Estimated by a model fitted to DFT

Ge, lattice vacancy adjacent to vanadium on a lattice site; ML-predicted HSE (remark: shallow levels aren't counted); (−/2−) CTL above the VBM: 0.47 eV
beta-Ga2O3 (space group C2/m), S_O-Cr_i complex; ML-HSE06 (remark: shallow levels aren't counted); location of ε(+3/+2) above the valence band edge: 1.35 eV
rhombohedral LaAlO3, complex of Be substituting for La and a Si_Al substitution; surrogate HSE06 (remark: shallow levels aren't counted); +2/+1 thermodynamic level (from VBM): 0.45 eV
C (space group Fd-3m), nearest-neighbour pair of the Ni_i defect and a single Fe interstitial; estimated HSE06 (remark: shallow levels aren't counted); (0/-1) level measured from the valence band maximum: 4.65 eV
low quartz (SiO2), nearest-neighbor pair of an extra, interstitial Fe atom and a F atom occupying an O site; ML-estimated HSE06 (remark: shallow levels aren't counted); ε(+2/+1) above the valence band maximum: 2.16 eV
bulk 2H-WSe2, Ga in place of one W atom paired with Nb substituting for W; surrogate HSE06 (remark: shallow levels aren't counted); position of the -2/-3 level above the VBM: 1.01 eV
corundum (Al2O3), S in place of one O atom next to a missing O atom; ML-predicted HSE06 (remark: shallow levels aren't counted); +2/+1 charge-state transition energy above the VBM: 3.88 eV
4H-SiC (space group P63mc), Al on Si's site next to Lu on Si's site; estimated HSE06 (remark: shallow levels aren't counted); ε(-1/-2) − E_V: 1.41 eV
monoclinic ZrO2, K on the Zr site paired with a Ti atom occupying a Zr site; ML-estimated HSE06 (remark: shallow levels aren't counted); location of ε(0/-1) above the valence band edge: 1.03 eV
Si2N2O (space group Cmc21), complex of a vacant O site and a H_i interstitial; ML-HSE06 (remark: shallow levels aren't counted); ε(+3/+1) above the valence band maximum: 0.13 eV
wurtzite GaN, carbon interstitial beside aluminum on the gallium site; ML-estimated HSE06 (remark: shallow levels aren't counted); +2/+1 thermodynamic level (from VBM): 1.17 eV
zinc-blende GaP (space group F-43m), Be_Ga-Zr_Ga pair; ML-estimated HSE06 (remark: shallow levels aren't counted); E(0/-1) − E_VBM: 2.12 eV
crystalline InGaZnO4, with Ga and Zn ordered in rows, substitutional Sn on the Ga sublattice beside Ca in place of one In atom; ML-predicted HSE06 (remark: shallow levels aren't counted); transition level above valence band (+1/0): 0.16 eV
zinc-blende BAs, empty B lattice site directly beside one Ga atom in place of a host B atom; surrogate HSE06 (remark: shallow levels aren't counted); energy of the -2/-3 transition above the valence band top: 1.66 eV
HfO2 (space group Pca21), extra, interstitial nickel atom beside magnesium at a hafnium site; ML-predicted HSE06 (remark: shallow levels aren't counted); location of ε(+2/+1) above the valence band edge: 1.26 eV
cubic Y2O3 (space group Ia-3), complex of a single F interstitial and the Cu interstitial at nearest-neighbour separation; surrogate HSE06 (remark: shallow levels aren't counted); transition level above valence band (+1/0): 2.44 eV
hafnon (HfSiO4), complex of a Ni_Si substitution and interstitial Ni; surrogate HSE06 (remark: shallow levels aren't counted); position of the -1/-2 level above the VBM: 4.56 eV
CuAu-I ordered InGaAs2, Si_In-Ta_Ga complex, an ordered alloy; estimated HSE06 (remark: shallow levels aren't counted); location of ε(+2/+1) above the valence band edge: 0.33 eV
rock-salt MgO, Se occupying one O site directly beside the Cu interstitial; ML-estimated HSE06 (remark: shallow levels aren't counted); +3/+2 level, VBM-referenced: 0.51 eV
Si-I, nearest-neighbour pair of interstitial Si and the P_Si substitutional defect; surrogate HSE06 (remark: shallow levels aren't counted); transition level above valence band (+1/0): 0.44 eV
rutile SnO2 (space group P42/mnm), one W atom in place of a host Sn atom and a vacant O site on neighbouring sites; surrogate HSE06 (remark: shallow levels aren't counted); location of ε(+4/+3) above the valence band edge: 1.38 eV
bixbyite In2O3, S occupying one O site and H at an interstitial site on neighbouring sites; surrogate HSE06 (remark: shallow levels aren't counted); transition level above valence band (+5/+3): 0.53 eV
wurtzite ZnO, C_O-Si_Zn pair; ML-predicted HSE06 (remark: shallow levels aren't counted); transition level above valence band (+1/0): 2.51 eV
α-quartz GeO2 (space group P3121), nearest-neighbor pair of S on the O site and a F atom occupying an O site; ML-HSE06 (remark: shallow levels aren't counted); location of ε(+2/+1) above the valence band edge: 0.8 eV